Rough figures, taken from calculations and perturbed at random.

Result for F on O's site next to a vacancy of Hf in monoclinic HfO2 (P21/c) (remark: the host may rearrange around F_O–v_Hf(0); the host may rearrange around v_Hf(-1)), approximate HSE06 level, binding energy (F(O)^+ + Va(Hf)^- → (F(O)-Va(Hf))^0, positive means attraction): 0.92 eV.
In the approximate r2SCAN description of He(i) diffusion in ZnSe (q = 0), the E_m (3D) is about 0.44 eV.
Q: What is the approximate r2SCAN+rVV10 with HSE06 band edges p-type SBH for a body-centered cubic W(100)/6H SiC(10-10) stack (remark: this method failed a lab check: a barrier's change between two metals on one substrate)? A: about 1.07 eV.
Going by approximate HSE06 with spin–orbit coupling, the ΔE_v (Hg0.125Mg0.875S0.5625Te0.4375 relative to InAs) for Hg0.125Mg0.875S0.5625Te0.4375/InAs on InAs(110) should be -1.07 eV.
The table lists the approximate HSE06 highest saddle-point energy for solute jumps for vacancy-mediated Cl diffusion on the Se sublattice in WSe2 (P6_3/mmc, No. 194, bulk 2H, q = +1) as about 2.68 eV.
The approximate r2SCAN value of the highest saddle-point energy for solute jumps for vacancy-mediated Mo diffusion on the Nb sublattice in Nb is 1.1 eV.
Checked the approximate r2SCAN+rVV10 work of separation W_sep for W(110) on top of Mo2C(110) and got 4.64 J m-2.
